ErMnSr6 (P4/mmm) was studied in ML-r2SCAN meta-GGA, where its plasmonic quality −ε1/ε2 at 633 nm equals 0.93.

LaRh4Cu6 (P-6m2) was studied in ML-r2SCAN meta-GGA, where its plasmonic quality −ε1/ε2 at 633 nm equals 0.30.

Within ML-r2SCAN meta-GGA, Pd₅Zr₂Au₄ (No. 12) is found to have a plasmonic quality −ε1/ε2 at 633 nm of 0.00.

ScRh₂Ga (No. 225) was studied in ML-r2SCAN meta-GGA, where its plasmonic quality −ε1/ε2 at 633 nm equals 0.16.